ScInTe3 (Cmc21) by ML-r2SCAN+rVV10 and r2SCAN -> highest LO frequency of the IR-active modes 249 cm⁻¹
Ra3Pb6Te2Se7 (P-31m) by ML-r²SCAN -> highest LO frequency of the IR-active modes 157 cm⁻¹
MgSnAsP (Cc, no. 9) by ML-r²SCAN -> highest LO frequency of the IR-active modes 370 cm⁻¹
CaAu2SnSe4 (I222) by ML-r2SCAN+rVV10 and r2SCAN -> highest LO frequency of the IR-active modes 253 cm⁻¹
Ho5Y3O12 (I212121) by ML-r²SCAN -> highest LO frequency of the IR-active modes 614 cm⁻¹
RbCsS (Pnma) by ML-r2SCAN+rVV10 and r2SCAN -> highest LO frequency of the IR-active modes 215 cm⁻¹
CuAl₃As₂Te₂ (P4̄m2, no. 115) by ML-r²SCAN -> highest LO frequency of the IR-active modes 383 cm⁻¹
ScGaO₃ (R3c, no. 161) by ML-r²SCAN -> highest LO frequency of the IR-active modes 726 cm⁻¹
CsTmSe2 (P3) by ML-r2SCAN+rVV10 and r2SCAN -> highest LO frequency of the IR-active modes 201 cm⁻¹
Sr₂SnS₄ (Ama2, no. 40) by ML-r2SCAN and r2SCAN+rVV10 -> highest LO frequency of the IR-active modes 382 cm⁻¹
PbP₂O₄ (C2/c, no. 15) by ML-r2SCAN and r2SCAN+rVV10 -> highest LO frequency of the IR-active modes 1119 cm⁻¹
Cu2V4O9 (P1) by ML-r2SCAN+U and HSE06 -> highest LO frequency of the IR-active modes 818 cm⁻¹
CaAg₂SnSe₄ (I222, no. 23) by ML-r2SCAN+rVV10 and r2SCAN -> highest LO frequency of the IR-active modes 254 cm⁻¹
Cs₂V₃Fe₂AsO₁₄ (P2₁3, no. 198) by ML-r2SCAN+U and HSE06 -> highest LO frequency of the IR-active modes 1003 cm⁻¹
Ba₂NiZrS₅ (Cmc2₁, no. 36) by ML-r2SCAN+rVV10 and r2SCAN -> highest LO frequency of the IR-active modes 367 cm⁻¹
Lu5Bi3O12 (I212121) by ML-r²SCAN -> highest LO frequency of the IR-active modes 626 cm⁻¹
Ba₃(SeO₃)₂I₂ (C2/c, no. 15) by ML-r²SCAN -> highest LO frequency of the IR-active modes 831 cm⁻¹
SrBiS2F (C2/c) by ML-r2SCAN+rVV10 and r2SCAN -> highest LO frequency of the IR-active modes 390 cm⁻¹
GdTiSbO₆ (P312, no. 149) by ML-r2SCAN+U and HSE06 -> highest LO frequency of the IR-active modes 743 cm⁻¹
YBiS₃ (P2₁/m, no. 11) by ML-r2SCAN and r2SCAN+rVV10 -> highest LO frequency of the IR-active modes 329 cm⁻¹
Cu2Ga2O3Se (C2) by ML-r2SCAN+rVV10 and r2SCAN -> highest LO frequency of the IR-active modes 707 cm⁻¹
tin monoselenide (P6̄2m, no. 189) by ML-r2SCAN+rVV10 and r2SCAN -> highest LO frequency of the IR-active modes 188 cm⁻¹
Tl₂PbCl₈ (C2/m, no. 12) by ML-r2SCAN+rVV10 and r2SCAN -> highest LO frequency of the IR-active modes 327 cm⁻¹
Ge2(BF4)F3 (Pnma) by ML-r2SCAN+rVV10 and r2SCAN -> highest LO frequency of the IR-active modes 1129 cm⁻¹
NiCo₅O₁₂ (P3₁, no. 144) by ML-r2SCAN+U+rVV10 and HSE06 -> highest LO frequency of the IR-active modes 748 cm⁻¹
Pb4IrSbO8 (Cmmm) by ML-r2SCAN+U and HSE06 -> highest LO frequency of the IR-active modes 704 cm⁻¹
Na₃Sr₂ZnSi₆As₁₁ (I4₁/a, no. 88) by ML-r2SCAN+rVV10 and r2SCAN -> highest LO frequency of the IR-active modes 437 cm⁻¹
K₂CoSiO₄ (Cmc2₁, no. 36) by ML-r2SCAN+U and HSE06 -> highest LO frequency of the IR-active modes 1031 cm⁻¹
MgSnAsN (I2₁2₁2₁, no. 24) by ML-r²SCAN -> highest LO frequency of the IR-active modes 601 cm⁻¹
SrBi₂B₄O₁₀ (P2₁/c, no. 14) by ML-r²SCAN -> highest LO frequency of the IR-active modes 1341 cm⁻¹
Ba₂OS (P1̄, no. 2) by ML-r2SCAN and r2SCAN+rVV10 -> highest LO frequency of the IR-active modes 391 cm⁻¹
Si₃GeSe₁₆I₈ (Pmmm, no. 47) by ML-r2SCAN and r2SCAN+rVV10 -> highest LO frequency of the IR-active modes 460 cm⁻¹